material=Al₀.₉₅In₀.₀₅CuTe₂, property=ML-estimated average volume per atom, value=26.9 Å³
InHg₄As₄.₂₈Br₁.₇₂    ML-estimated energy gap    1.3 electronvolts